Calculated results with some random noise added

| formula | case | functional | 0/-1 ionization level above the VBM [eV] |
|---|---|---|---|
| Hf0.5Zr0.5O2 in hafnia's polar orthorhombic form, with Hf and Zr in alternate (001) planes | nearest-neighbour pair of substitutional Al on the Hf site and F substituting for O | approximate HSE06 | 4.75 |